Machine-learning estimates, not calculations

Q: What does ML-estimated r²SCAN+rVV10 give for CuZn (110) bonded to monoclinic tungsten trioxide-structured WO3 (010) (remark: this method failed a lab check: a work of adhesion's change between two substrates)?
A: The work of separation (WoS) is 0.84 J m-2.

Task: estimate the ML-estimated r²SCAN+rVV10 result for a Pa (110) (I4/mmm)/Cs2PtCl6 (111) (Fm-3m) junction (remark: this method failed a lab check: work of separation).
Answer: work of interfacial separation 1.68 J m-2

Task: estimate the ML-estimated r²SCAN+rVV10 result for P4/mmm TiAl(001) on Pm-3m NbIr3(100).
Answer: work of interfacial separation 7.28 J m-2

Q: What does ML-estimated r²SCAN+rVV10 give for a CuAu (101) (P4/mmm)/Nb2B3 (111) (Cmcm) junction?
A: The work of interfacial separation is 2.81 J m-2.

Task: estimate the ML-estimated r²SCAN+rVV10 result for I4/m Zr5Te4(110) on I-42d AgGaS2(110) (remark: this method failed a lab check: work of separation).
Answer: work of interfacial separation 0.66 J m-2

Q: What does ML-estimated r²SCAN+rVV10 give for Sc (0001) bonded to Zr-terminated aluminium diboride-structured ZrB2 (0001) (remark: this method has passed no lab check, and failed one on pairs that react)?
A: The work of separation (WoS) is 3.41 J m-2.

Task: estimate the ML-estimated r²SCAN+rVV10 result for a RuO2 (110) (P4_2/mnm)/Pt5Se4 (001) (P2_1/c) junction.
Answer: work of interfacial separation 0.91 J m-2

Task: estimate the ML-estimated r²SCAN+rVV10 result for a CoPt (001) (P4/mmm)/YSi (111) (Cmcm) junction.
Answer: work of interfacial separation 3.55 J m-2

Q: What does ML-estimated r²SCAN+rVV10 give for a PdSe2 (001) (Pbca)/NaCl (100) (Fm-3m) junction?
A: The work of interfacial separation is 0.23 J m-2.

Q: What does ML-estimated r²SCAN+rVV10 give for a ZrW2 (111) (Fd-3m)/ZrMo2 (111) (Fd-3m) junction?
A: The work of interfacial separation is 6.68 J m-2.

Q: What does ML-estimated r²SCAN+rVV10 give for TiAl (101) bonded to zabuyelite-structured Li2CO3 (001) (remark: this method failed a lab check: a work of adhesion's change between two substrates)?
A: The work of separation (WoS) is 0.67 J m-2.

Q: What does ML-estimated r²SCAN+rVV10 give for Pt (111) bonded to Sn-terminated 211 MAX-structured Zr2SnC (0001) (remark: this method has passed no lab check, and failed one on pairs that react)?
A: The work of separation (WoS) is 3.71 J m-2.

Task: estimate the ML-estimated r²SCAN+rVV10 result for a CuAu3 (100) (Pm-3m)/NbN (10-10) (P-6m2) junction.
Answer: work of interfacial separation 2.19 J m-2

Q: What does ML-estimated r²SCAN+rVV10 give for a NiSb (10-10) (P6_3/mmc)/Co2AlSi2 (0001) (P-3m1) junction?
A: The work of interfacial separation is 1.45 J m-2.

Q: What does ML-estimated r²SCAN+rVV10 give for a La2Zr2O7 (110) (Fd-3m)/Sr2SnS4 (100) (Ama2) junction?
A: The work of interfacial separation is 0.83 J m-2.

Task: estimate the ML-estimated r²SCAN+rVV10 result for F-43m NiMnSb(110) on P-6m2 MoP(0001).
Answer: work of interfacial separation 3.6 J m-2

Q: What does ML-estimated r²SCAN+rVV10 give for I41/amd LuVO4(100) on Cmc21 Ag2GeS3(110)?
A: The work of interfacial separation is 0.59 J m-2.

Task: estimate the ML-estimated r²SCAN+rVV10 result for Cmcm CaAg(010) on Fd-3m Pd13Te3(111).
Answer: work of interfacial separation 2.95 J m-2

Task: estimate the ML-estimated r²SCAN+rVV10 result for a RuAl (100) (Pm-3m)/ZnTiO3 (0001) (R-3) junction (remark: this method failed a lab check: work of separation).
Answer: work of interfacial separation 1.83 J m-2

Q: What does ML-estimated r²SCAN+rVV10 give for P4/mmm FeNi(100) on Pm-3m TmTl(100)?
A: The work of interfacial separation is 3.71 J m-2.

Task: estimate the ML-estimated r²SCAN+rVV10 result for a Si (111) (Fd-3m)/Gd3BiO3 (001) (C2/m) junction.
Answer: work of interfacial separation 1.73 J m-2

Task: estimate the ML-estimated r²SCAN+rVV10 result for a Na3Sb (0001) (P6_3/mmc)/Bi2Te3 (0001) (R-3m) junction.
Answer: work of interfacial separation 0.48 J m-2

Q: What does ML-estimated r²SCAN+rVV10 give for a Zn (0001) (P6_3/mmc)/RbDyS2 (10-11) (R-3m) junction (remark: this method failed a lab check: work of separation)?
A: The work of interfacial separation is 0.57 J m-2.

Q: What does ML-estimated r²SCAN+rVV10 give for P-3m1 Ni2In3(0001) on R-3m MoB2(10-14)?
A: The work of interfacial separation is 2.13 J m-2.

Q: What does ML-estimated r²SCAN+rVV10 give for a KNO3 (11-20) (R3m)/Na4OI2 (001) (I4/mmm) junction?
A: The work of interfacial separation is 0.22 J m-2.

Q: What does ML-estimated r²SCAN+rVV10 give for a Sc2C (10-10) (P-3m1)/Cr3C (010) (Pnma) junction?
A: The work of interfacial separation is 3.66 J m-2.

Task: estimate the ML-estimated r²SCAN+rVV10 result for a HfMo2 (111) (Fd-3m)/La2O3 (0001) (P-3m1) junction (remark: this method failed a lab check: work of separation).
Answer: work of interfacial separation 1.88 J m-2

Q: What does ML-estimated r²SCAN+rVV10 give for a CsCl (110) (Pm-3m)/RbHoS2 (10-14) (R-3m) junction?
A: The work of interfacial separation is 0.4 J m-2.

Task: estimate the ML-estimated r²SCAN+rVV10 result for a Ti5Si4 (001) (P4_12_12)/ThRh3 (100) (Pm-3m) junction.
Answer: work of interfacial separation 5.83 J m-2

Task: estimate the ML-estimated r²SCAN+rVV10 result for a Nd2O2S (0001) (P-3m1)/PbSb2O6 (11-20) (P-31m) junction.
Answer: work of interfacial separation 1.36 J m-2

Task: estimate the ML-estimated r²SCAN+rVV10 result for Fm-3m YH2(111) on R-3m Sr3V2O8(0001) (remark: this method failed a lab check: work of separation).
Answer: work of interfacial separation 0.57 J m-2

Task: estimate the ML-estimated r²SCAN+rVV10 result for a ScNi2 (100) (Fd-3m)/Co2MnGa (111) (Fm-3m) junction.
Answer: work of interfacial separation 4.43 J m-2